A fitted model's guesses for real and hypothetical materials (not first-principles results)

| Compound | Functional | Contact potential [eV] |
|---|---|---|
| PtIn2 (111) [Fm-3m] grown on Ni3Ge (111) [Pm-3m] | ML-r2SCAN+rVV10 | -0.84 |
| YSi2 (001) [I4_1/amd] grown on Cu (100) [Fm-3m], fit 3 | ML-r2SCAN+rVV10 | -0.02 |
| Ti3AlC (100) [Pm-3m] grown on HfMo2 (111) [Fd-3m] | ML-r2SCAN+rVV10 | -0.29 |
| P63/mmc MnAs(10-10) on Pm-3m MgPd(100) | ML-r2SCAN+rVV10 | 0.41 |
| ThRh3 (111) [Pm-3m] grown on Hf3Al3C5 (0001) [P6_3/mmc] | ML-r2SCAN+rVV10 | 0.67 |
| Pnma NiGe(001) on I4/mmm NbPd3(001) | ML-r2SCAN+rVV10 | -0.17 |
| TbTe (100) [Fm-3m] grown on Co2MnSi (110) [Fm-3m] | ML-r2SCAN+rVV10 | -1.48 |
| ZrSiSe (001) [P4/nmm] grown on Zr3Ge (100) [P4_2/n] | ML-r2SCAN+rVV10 | 1.42 |
| P41212 Ti5Si4(001) on P4/mmm MnPd(001) | ML-r2SCAN+rVV10 | -0.51 |
| Pm-3m BaMoO3(111) on Fm-3m TiN(100) | ML-r2SCAN+rVV10 | 1.34 |
| Pm-3m PrB6(111) on Fm-3m VH2(111) | ML-r2SCAN+rVV10 | -0.47 |
| In (001) [I4/mmm] grown on TiN (100) [Fm-3m] | ML-r2SCAN+rVV10 | 1.23 |
| TiGe2 (111) [Fddd] grown on V (111) [Im-3m] | ML-r2SCAN+rVV10 | 0.61 |
| NdTe (100) [Fm-3m] grown on TaN (100) [Fm-3m], fit 2 | ML-r2SCAN+rVV10 | 0.02 |
| Pm-3m BaMoO3(100) on Im-3m V(111) | ML-r2SCAN+rVV10 | -0.64 |
| Fe4N (111) [Pm-3m] grown on Cu (110) [Fm-3m] | ML-r2SCAN+rVV10 | 0.38 |
| Pt (111) [Fm-3m] grown on ScPd3 (111) [Pm-3m] | ML-r2SCAN+rVV10 | 1.35 |
| MoP (10-11) [P-6m2] grown on Hf2Si (001) [I4/mcm] | ML-r2SCAN+rVV10 | 0.00 |
| Zr3Te (110) [I-4] grown on NiGe (101) [Pnma], fit 3 | ML-r2SCAN+rVV10 | -1.33 |
| P63/mmc Ta2AlC(0001) on P21/m Pt6Si5(001) | ML-r2SCAN+rVV10 | -0.04 |
| Pb (100) [Fm-3m] grown on Sb2Te (0001) [P-3m1] | ML-r2SCAN+rVV10 | -0.51 |
| TbMg (110) [Pm-3m] grown on Nb21S8 (100) [I4/m] | ML-r2SCAN+rVV10 | -0.24 |
| TiN (100) [Fm-3m] grown on Cu (100) [Fm-3m], fit 2 | ML-r2SCAN+rVV10 | -1.79 |
| Cu (100) [Fm-3m] grown on BaAg2 (011) [Imma] | ML-r2SCAN+rVV10 | 2.31 |
| Im-3m Na(100) on Pm-3m YPd3(110), fit 3 | ML-r2SCAN+rVV10 | -1.84 |
| Sm (0001) [P6_3/mmc] grown on Cu3Al (001) [Pmmn], fit 2 | ML-r2SCAN+rVV10 | -1.40 |
| ScPd3 (100) [Pm-3m] grown on TbTe (100) [Fm-3m] | ML-r2SCAN+rVV10 | 1.50 |
| TaRu (101) [P4/mmm] grown on Sc3InN (100) [Pm-3m] | ML-r2SCAN+rVV10 | 1.28 |
| V2C (110) [Pbcn] grown on Ag (100) [Fm-3m] | ML-r2SCAN+rVV10 | -0.57 |
| Mo2N (001) [I4_1/amd] grown on CrO2 (100) [P4_2/mnm] | ML-r2SCAN+rVV10 | -2.67 |
| MnIr (110) [P4/mmm] grown on TiSi2 (111) [Fddd] | ML-r2SCAN+rVV10 | 0.23 |
| Li (100) [Im-3m] grown on Ru (10-10) [P6_3/mmc] | ML-r2SCAN+rVV10 | -1.83 |